Machine-learning estimates, not calculations

cubic Au(100)/cubic YNiSb(100) interface by surrogate r2SCAN+rVV10 (remark: this method failed a lab check: work of separation) => work of separation 2.39 J/m²
Cmcm BaPd(010) on P4/nbm BaAl2Te4(100) by surrogate r2SCAN+rVV10 (remark: this method failed a lab check: work of separation) => work of separation 0.43 J/m²
Na(110)/Co2Si-structured Ni₂Si(210) interface by surrogate r2SCAN+rVV10 (remark: this method has passed no lab check, and failed one on pairs that react) => work of separation 1.54 J/m²
tetragonal Ta₂Si(112)/cubic PdCu₃(111) interface by surrogate r2SCAN+rVV10 => work of separation 3.9 J/m²
Pm-3n V3Ge(111) on R-3m NaTmS2(0001) by surrogate r2SCAN+rVV10 (remark: this method failed a lab check: work of separation) => work of separation 1.38 J/m²
Ti(0001)/MnP-structured NiGe(011) interface by surrogate r2SCAN+rVV10 (remark: this method has passed no lab check, and failed one on pairs that react) => work of separation 3.8 J/m²
I4/mmm WSi2(001) on I-42d MgGeAs2(110) by surrogate r2SCAN+rVV10 (remark: this method failed a lab check: work of separation) => work of separation 1.52 J/m²
Pb(001) on PbWO4(101) (scheelite structure) by surrogate r2SCAN+rVV10 (remark: this method failed a lab check: a work of adhesion's change between two substrates) => work of separation 0.4 J/m²
hexagonal PrBr₃(11-20)/hexagonal Na₃Sb(0001) interface by surrogate r2SCAN+rVV10 => work of separation 0.32 J/m²
hexagonal VP(10-10)/rhombohedral NaScO₂(0001) interface by surrogate r2SCAN+rVV10 (remark: this method failed a lab check: work of separation) => work of separation 0.55 J/m²
cubic V₃Si(110)/cubic HoHg(100) interface by surrogate r2SCAN+rVV10 => work of separation 3.37 J/m²
tetragonal Hf₅Te₄(110)/cubic LaZn(100) interface by surrogate r2SCAN+rVV10 => work of separation 1.49 J/m²